These calculated values have been blurred a little, so none is exact

formula; symmetry; case; theory; remark; result
Hf0.5Zr0.5O2 in hafnia's polar orthorhombic form, with Hf and Zr in alternate (001) planes; -; Sc atom occupying a Hf site beside La in place of one Zr atom; approximate HSE06; the host may rearrange around La_Zr–Sc_Hf(+1); transition level below conduction band (+1/0) 4.97 eV
4H-SiC; P63mc; Ga on Si's site next to Ga on Si's site; approximate HSE06; -; 0/-1 transition level relative to the CBM (downward) 2.44 eV